Pd (Fm-3m), dilute Si solute by ML-DFT (r2SCAN) -> heat of solution from its element -1.83 eV
phosphorus (No. 166), dilute solid solution of tin by ML-r²SCAN+rVV10 -> heat of solution from its element 0.77 eV